{"compound": "β-Ga₀.₅Al₁.₅O₃–β-Ga₀.₇₅Al₁.₂₅O₃ heterointerface, (010) orientation, at the in-plane lattice constant of β-Al₀.₇₅Ga₁.₂₅O₃", "method": "an ML model of a dielectric-dependent hybrid + spin-orbit coupling", "remark": "this method failed a lab check", "valence band discontinuity ΔEv (positive if higher in β-Al₁.₅Ga₀.₅O₃) [eV]": -0.07}
{"compound": "Sr0.5Pb0.5Zr0.25Ti0.75O3/CaHfO3 on KTaO3(001)", "method": "an ML model of a dielectric-dependent hybrid + spin-orbit coupling", "remark": "this method failed a lab check", "valence band discontinuity ΔEv (positive if higher in Sr₀.₅Pb₀.₅Zr₀.₂₅Ti₀.₇₅O₃) [eV]": 1.32}
{"compound": "La0.5Y0.5Al0.5In0.5O3/Y0.5Bi0.5Al0.25Sc0.75O3 on LaAlO3(001)", "method": "an ML model of a dielectric-dependent hybrid + spin-orbit coupling", "remark": "this method failed a lab check", "valence band discontinuity ΔEv (positive if higher in La₀.₅Y₀.₅Al₀.₅In₀.₅O₃) [eV]": -1.29}
{"compound": "BaTi₀.₇₅Zr₀.₂₅O₃–LaSc₀.₅Ga₀.₅O₃ heterointerface, (001) orientation, at the in-plane lattice constant of PbHfO₃", "method": "an ML model of a dielectric-dependent hybrid + spin-orbit coupling", "remark": "this method failed a lab check", "valence band discontinuity ΔEv (positive if higher in BaZr₀.₂₅Ti₀.₇₅O₃) [eV]": 0.17}
{"compound": "β-Ga₁.₅Al₀.₅O₃–β-Al₁.₂₅In₀.₅Ga₀.₂₅O₃ heterointerface, (001) orientation, at the in-plane lattice constant of β-AlIn₀.₂₅Ga₀.₇₅O₃", "method": "an ML model of a dielectric-dependent hybrid + spin-orbit coupling", "remark": "this method failed a lab check", "valence band discontinuity ΔEv (positive if higher in β-Al₀.₅Ga₁.₅O₃) [eV]": 0.09}
{"compound": "Pb₀.₅Ba₀.₅HfO₃–KTaO₃ heterointerface, (001) orientation, at the in-plane lattice constant of La₀.₅Bi₀.₅In₀.₅Y₀.₅O₃", "method": "an ML model of a dielectric-dependent hybrid + spin-orbit coupling", "remark": "this method failed a lab check", "valence band discontinuity ΔEv (positive if higher in Ba₀.₅Pb₀.₅HfO₃) [eV]": 0.40}
{"compound": "Bi₀.₅Y₀.₅ScO₃–Ag₀.₅K₀.₅TaO₃ heterointerface, (001) orientation, at the in-plane lattice constant of Y₀.₅Bi₀.₅ScO₃", "method": "an ML model of a dielectric-dependent hybrid + spin-orbit coupling", "remark": "this method failed a lab check", "valence band discontinuity ΔEv (positive if higher in Y₀.₅Bi₀.₅ScO₃) [eV]": 0.66}
{"compound": "β-Al₀.₂₅In₀.₂₅Ga₁.₅O₃–β-Ga₁.₂₅Sc₀.₇₅O₃ heterointerface, (−201) orientation, at the in-plane lattice constant of β-Al₁.₅In₀.₅O₃", "method": "an ML model of a dielectric-dependent hybrid + spin-orbit coupling", "remark": "this method failed a lab check", "valence band discontinuity ΔEv (positive if higher in β-Al₀.₂₅In₀.₂₅Ga₁.₅O₃) [eV]": 0.11}